Estimated by a model fitted to DFT

We ran estimated r2SCAN+rVV10 on cubic iron rhodium (100) deposited on tetragonal magnesium fluoride (100) (remark: this method failed a lab check: work of separation) and found that its work of separation W_sep is 0.79 J m⁻².

We ran estimated r2SCAN+rVV10 on tetragonal dimolybdenum boride (101) deposited on monoclinic niobium ditelluride (101̄) and found that its work of separation W_sep is 1.92 J m⁻².

We ran estimated r2SCAN+rVV10 on cubic Cu₃Au(111) deposited on cubic TiTc(111) and found that its work of separation W_sep is 3.6 J m⁻².

We ran estimated r2SCAN+rVV10 on cubic dysprosium dihydride (111) deposited on orthorhombic tantalum monoboride (010) and found that its work of separation W_sep is 3.15 J m⁻².

When tetragonal molybdenum dioxide (100) deposited on rhombohedral La₄Ti₃O₁₂(0001) is calculated with estimated r2SCAN+rVV10 (remark: this method failed a lab check: work of separation), the work of separation W_sep is 0.97 J m⁻².

We ran estimated r2SCAN+rVV10 on cubic yttrium hexaboride (110) deposited on tetragonal tantalum dioxide (101) and found that its work of separation W_sep is 2.35 J m⁻².

We ran estimated r2SCAN+rVV10 on cubic iron monosilicide (110) deposited on cubic gallium phosphide (110) and found that its work of separation W_sep is 1.92 J m⁻².

When cubic ZrMo₂(111) deposited on 4H silicon carbide (0001)A is calculated with estimated r2SCAN+rVV10 (remark: this method failed a lab check: work of separation), the work of separation W_sep is 5.4 J m⁻².

We ran estimated r2SCAN+rVV10 on Cu(111) on Ti2N(101) (anti-rutile structure) (remark: this method has passed no lab check, and failed one on pairs that react) and found that its work of separation W_sep is 2.8 J m⁻².

We ran estimated r2SCAN+rVV10 on cubic TiIr₃(111) deposited on rhombohedral bismuth selenide (0001) (remark: this method failed a lab check: work of separation) and found that its work of separation W_sep is 1.81 J m⁻².

When monoclinic tantalum ditelluride (201̄) deposited on tetragonal Nb₃Si₂(110) is calculated with estimated r2SCAN+rVV10, the work of separation W_sep is 1.85 J m⁻².

When tetragonal niobium phosphide (103) deposited on cubic TmMg(100) is calculated with estimated r2SCAN+rVV10, the work of separation W_sep is 3.16 J m⁻².

We ran estimated r2SCAN+rVV10 on P21/c Pd7Se2(001) on Cmc21 MoP2(021) and found that its work of separation W_sep is 2.42 J m⁻².

We ran estimated r2SCAN+rVV10 on cubic Ba₃SnO(100) deposited on cubic TiIr₃(100) and found that its work of separation W_sep is 2.73 J m⁻².

We ran estimated r2SCAN+rVV10 on cubic FeCo(110) deposited on tetragonal tin dioxide (110) (remark: this method failed a lab check: work of separation) and found that its work of separation W_sep is 1.9 J m⁻².

We ran estimated r2SCAN+rVV10 on Cu(001) on Al2O3(01−12) (corundum structure) (remark: this method failed a lab check: a work of adhesion's change between two substrates) and found that its work of separation W_sep is 1.14 J m⁻².

When cubic iron(111) deposited on orthorhombic ditungsten carbide (010) is calculated with estimated r2SCAN+rVV10, the work of separation W_sep is 5.29 J m⁻².

When a magnesium(0001)/Si-terminated trivanadium silicide (111) (A15 structure) stack is calculated with estimated r2SCAN+rVV10 (remark: this method has passed no lab check, and failed one on pairs that react), the work of separation W_sep is 2.05 J m⁻².

We ran estimated r2SCAN+rVV10 on cubic trichromium silicide (110) deposited on cubic ZrRh₃(110) and found that its work of separation W_sep is 5.57 J m⁻².

When Cmcm Pd3S(001) on R-3m NaInS2(10-14) is calculated with estimated r2SCAN+rVV10 (remark: this method failed a lab check: work of separation), the work of separation W_sep is 1.28 J m⁻².

When cubic gallium antimonide (111)A deposited on hexagonal lanthanum fluoride selenide (0001) is calculated with estimated r2SCAN+rVV10, the work of separation W_sep is 0.84 J m⁻².

We ran estimated r2SCAN+rVV10 on P-3m1 AgScSe2(10-12) on I-4 BPO4(100) and found that its work of separation W_sep is 0.31 J m⁻².

When tungsten(111) [Im3̄m] deposited on hexagonal thulium(101̄0) is calculated with estimated r2SCAN+rVV10, the work of separation W_sep is 3.79 J m⁻².

We ran estimated r2SCAN+rVV10 on tetragonal tantalum dioxide (100) deposited on cubic actinium dihydride (111) and found that its work of separation W_sep is 1.6 J m⁻².